Compound & Functional & Remark & Formation energy [eV atom⁻¹] \\
\hline
Mo–Ta–Au amorphous alloy (79 at.% Mo, 13 at.% Ta and 8 at.% Au) & ML-r²SCAN & a learned potential made the glass & 0.3 \\
amorphous Ti91Si9 oxynitride with 14% N & ML-r²SCAN+rVV10 & a learned potential made the glass & -3.0 \\
amorphous Bi87Ti13 oxide & ML-r²SCAN+rVV10 & a learned potential made the glass & -1.6 \\
a-HfAlTaOx (Hf:Al:Ta = 39:38:23) & ML-r²SCAN+rVV10 & a learned potential made the glass & -3.4 \\
a-Si–Se (51 at.% Si and 49 at.% Se) & ML-r²SCAN+rVV10 & a learned potential made the glass & -0.2 \\
amorphous Ag4Te96 & ML-r²SCAN+rVV10 & a learned potential made the glass & 0.1 \\
amorphous In64Si36 oxide & ML-r²SCAN+rVV10 & a learned potential made the glass & -2.2 \\
a-SiBPOx (Si:B:P = 41:40:19) & ML-r²SCAN+rVV10 & a learned potential made the glass & -2.6 \\
a-Mg–Al–Se (31 at.% Mg, 6 at.% Al and 63 at.% Se) & ML-r²SCAN+rVV10 & a learned potential made the glass & -0.9 \\
amorphous Hf87Te13 oxide & ML-r²SCAN+rVV10 & a learned potential made the glass & -3.4 \\
a-In–Sb–Te (3 at.% In, 6 at.% Sb and 91 at.% Te) & ML-r²SCAN+rVV10 & a learned potential made the glass & 0.1 \\
a-Al-Si-Sc-O-N (cation ratio Al:Si:Sc = 57:36:7, N/(N+O) = 0.2) & ML-r²SCAN+rVV10 & a learned potential made the glass & -2.7 \\